Machine-learning estimates, not calculations

| formula | symmetry | system | theory | result |
|---|---|---|---|---|
| sapphire (Al2O3) | - | complex of In at a site normally held by Al and the Ge_Al substitutional defect at nearest-neighbour separation | ML-estimated HSE06 | binding energy when E_F lies at the valence band's top -0.15 eV |
| wurtzite GaN | P63mc | substitutional In on the Ga site adjacent to an extra O atom between lattice sites | estimated HSE06 | binding energy for all-neutral constituents -0.09 eV |
| α-quartz SiO2 | - | Ga on Si's site next to Y on Si's site | ML-HSE06 | charge-conserving binding energy for Ga_Si(0) + Y_Si(+1) → Ga_Si–Y_Si(+1) 1.43 eV |
| wurtzite BeO | - | H interstitial next to one Si atom in place of a host O atom | ML-estimated HSE06 | binding energy for E_F pinned at the valence band's top -2.31 eV |